# Surrogate-model predictions for possibly hypothetical materials (not first-principles results)

- Be3 Ti2 (space group P-3m1), (02-23) face: ML-r²SCAN work function φ 3.94 eV
- film of Cu (001) on C54-structured TiSi2 (111): ML-r2SCAN+rVV10 (remark: this method failed a lab check) W_sep 2.86 J m-2
- Ca2 Gd1 H3 O3 (space group F-43m), Gd–H antisite pair, charge: 0: ML-r²SCAN close anti-site pair energy 5.28 eV
- FeGaS3 in bilayer form: ML-r2SCAN+rVV10 (remark: this method failed a lab check) work of separation W_sep 0.275 J m-2
- amorphous Si0.84Hf0.16O2: ML-r²SCAN (remark: a learned potential made the glass) predicted electronic gap counting tail states 4.80 eV
- amorphous Ti0.5Si0.31Mg0.11Ba0.08O1.81: ML-r2SCAN+rVV10 (remark: a learned potential made the glass) formation energy per atom -3.19 eV atom⁻¹
- Fe1 Nb5 O14 (space group C2/m): ML-r²SCAN ε(0) 35.8
- La1 Sn4 (space group I4/mmm), neutral Sn vacancy defect, Sn-rich chemical potentials: ML-r²SCAN E_f 0.10 eV
- Au4 Cu5 Hf3 Mn2 Ni6 (space group Pmmn), (001) face: ML-BEEF-vdW, on RPBE's structures BEEF-vdW-computed energy of adsorption for CO -0.84 eV
- RuO2 (100)/SiC (110) (F-43m): ML-r2SCAN+rVV10 (remark: this method failed a lab check) W_sep 3.73 J m-2
- Ba2 Ge1 Pt6 Sb1 (space group R-3m): ML-r²SCAN plasma frequency 3.14 eV
- amorphous SiZnO3 on Si: ML-r2SCAN with hybrid band edges (remark: a learned potential made the glass; this method failed a lab check) electron barrier height 0.89 eV